Rough figures, taken from calculations and perturbed at random

## SiC, Pt on interstitial sites [0], 4H
approximate HSE06 results
migration enthalpy (within the (0 0 1) plane): 0.63 eV

## m-HfO2, single Si atom replacing Hf as a nearest neighbour of one C atom in place of a host O atom
approximate HSE06 results
transition level above valence band (+3/+2): 2.08 eV